ML-r²SCAN predicts that a (10-11)-oriented hexagonal LaHSiO3 surface (space group P-62c) has a surface energy of 0.97 J/m².
ML-r²SCAN gives the largely disordered Tc3Zr/HfO2 interface (remark: a learned potential made the glass) a unrelaxed work of separation of 3.47 J/m².
ML-HSE06 with spin–orbit coupling predicts that the interface of Si1−xGex (x = 0.09375) with Si1−xGex (x = 0.4375) grown on Si0.75Ge0.25(001) (remark: this method failed a lab check) has an electron barrier from the first layer into the second of 0.24 eV.
ML-r2SCAN+rVV10 gives monoclinic AgCaGaSe3 (space group Cm) (300 K) an isotopically pure lattice thermal conductivity of 0.79 W/(m K).
ML-HSE06 gives a (100)-oriented monoclinic LiMgGaN2 surface (space group P2_1/c) (from the bulk band edges) an ionization potential of 4.71 eV.
ML-r²SCAN predicts that monoclinic HfZrZn3Pt4 (space group C2/m) has a mean linear thermal expansion at 300 K of 10.2 ppm/K.
ML-r2SCAN+rVV10 predicts that amorphous Ta78Ti17Sr5 oxide (remark: a learned potential made the glass) has a density of 6.95 g/cm³.
ML-r2SCAN+rVV10 gives a (01-15)-oriented rhombohedral AgRhO2 surface (space group R-3m) a surface energy of 1.65 J/m².
ML-r²SCAN gives the largely disordered Zr3Pt/ZrO2 interface (remark: a learned potential made the glass) a unrelaxed work of separation of 4.37 J/m².
ML-r2SCAN+rVV10 with HSE06 band edges predicts that a cubic Ir(111)/rhombohedral IrF3(01-12) Schottky contact (remark: this method failed a lab check) has an electron barrier of 2.42 eV.
ML-r2SCAN, quasi-harmonic to first order gives orthorhombic CaSiNiBW2 (space group Imm2) a mean linear thermal expansion at 300 K by r2SCAN of 6.9 10⁻⁶/K.
ML-r²SCAN gives a (111)-oriented tetragonal FeNiP surface (space group P4/nmm) a work function of 4.73 eV.
ML-r2SCAN+rVV10 gives amorphous Si70B21Al9 oxide (remark: a learned potential made the glass) a Young's modulus of 57 GPa.
ML-r²SCAN gives Cu as a dilute alloying solute in hexagonal Zr (space group P6/mmm) a heat of solution from its element of 0.56 eV.
ML-r2SCAN+U gives a (1-21)-oriented triclinic Li2NiW2O8 surface (space group P-1) an ionization potential of 7.32 eV.
ML-r²SCAN predicts that Ca as a dilute alloying solute in hexagonal Ti (space group P6_3/mmc) has a heat of solution from its element of 2.17 eV.